ML-r2SCAN meta-GGA gives crystalline AlW on amorphous ZrO2 with 4.5 O/nm² between them (remark: a learned potential made the glass; this method failed a lab check) an effective work function of 3.8 eV.

ML-r²SCAN with HSE06 band edges gives Mg on Ga's site in LaGaO3 (Pnma) (remark: further charges may be stable) a transition level above valence band (0/-1) of 0.6 eV.

ML-r2SCAN meta-GGA gives LaTcAlAg2 intermetallic (I-4m2, tetragonal) a plasma frequency of 3.7 eV.

ML-r²SCAN with HSE06 band edges predicts that a Ti_Nb center in yttrium orthoniobate (YNbO4) (C2/c, monoclinic) (growth conditions giving the lowest defect formation energy) (remark: further charges may be stable) has a formation energy with Fermi level in mid gap of -0.5 eV.

ML-r²SCAN+rVV10 predicts that Si0.9Al0.1O1.67N0.19 glass (remark: a learned potential made the glass) has a density of 2.4 g/cm³.

ML-r2SCAN meta-GGA predicts that the (151) surface of La3Ir2Pd7 (Cmmm) has a work function of 3.6 eV.

an ML model of the study of adsorption in HSE06+D4 (starting from r²SCAN's structures) predicts that a (100)-oriented surface of TiRuAs (titanium ruthenium arsenide) (Pnma, orthorhombic) has an adsorption energy of OH by HSE06+D4 of -1.7 eV.

ML-HSE06 hybrid DFT gives Rb2ThZrTe4 (rubidium thorium zirconium telluride) (Imm2, orthorhombic) a predicted band gap of 0.0 eV.